compound & method & remark & unrelaxed work of separation [J/m^2] \\
\hline
crystalline ZrC/a-ZrO2 & ML-r²SCAN & a learned potential made the glass & 2.08 \\
crystalline ScN/a-ZrO2 & ML-r²SCAN & a learned potential made the glass & 2.28 \\
Cu3Pt/a-HfO2 & ML-r²SCAN & a learned potential made the glass & 1.49 \\
crystalline BaV/a-HfSiO4, with 4.5 O/nm² at the interface & ML-r²SCAN & a learned potential made the glass & 2.29 \\
crystalline Ru3Ni on amorphous HfO2 & ML-r²SCAN & a learned potential made the glass & 1.54 \\
IrSr/a-HfO2, with 4.5 O/nm² at the interface & ML-r²SCAN & a learned potential made the glass & 2.78 \\
crystalline MoBeC2 on amorphous ZrO2 & ML-r²SCAN & a learned potential made the glass & 2.62 \\
NbZr/a-Al2O3, with 7 O/nm² at the interface & ML-r²SCAN & a learned potential made the glass & 2.47 \\
NbMo/a-Al2O3 & ML-r²SCAN & a learned potential made the glass & 2.51 \\
NbPt/a-SiO2 & ML-r²SCAN & a learned potential made the glass & 1.30 \\
AuCd on amorphous SiO2 & ML-r²SCAN & a learned potential made the glass & 0.17 \\
Nb3Ni on amorphous ZrO2 & ML-r²SCAN & a learned potential made the glass & 3.26 \\
crystalline AlRu/a-Al2O3, with 7 O/nm² at the interface & ML-r²SCAN & a learned potential made the glass & 2.35 \\
crystalline CaC/a-HfO2 & ML-r²SCAN & a learned potential made the glass & 2.84 \\
crystalline Y3TaN4/a-HfSiO4, with 4.5 O/nm² at the interface & ML-r²SCAN & a learned potential made the glass & 3.34 \\
crystalline Hf3ScN4/a-HfSiO4 & ML-r²SCAN & a learned potential made the glass & 1.28 \\
crystalline NbZr on amorphous Al2O3 with 7 O/nm² between them & ML-r²SCAN & a learned potential made the glass & 2.31 \\
V3Ti/a-HfO2, with 4.5 O/nm² at the interface & ML-r²SCAN & a learned potential made the glass & 3.58 \\
SrTi/a-ZrO2 & ML-r²SCAN & a learned potential made the glass & 3.36 \\
ZrSb on amorphous HfO2 & ML-r²SCAN & a learned potential made the glass & 1.50 \\
largely disordered Sr3Ir on amorphous Al2O3 with 4.5 O/nm² between them & ML-r²SCAN & a learned potential made the glass & 2.53 \\
AuOs/a-Al2O3, with 2 O/nm² at the interface & ML-r²SCAN & a learned potential made the glass & 1.38 \\
crystalline WTaC2 on amorphous ZrO2 & ML-r²SCAN & a learned potential made the glass & 1.92 \\
crystalline Re3W/a-HfO2 & ML-r²SCAN & a learned potential made the glass & 2.43 \\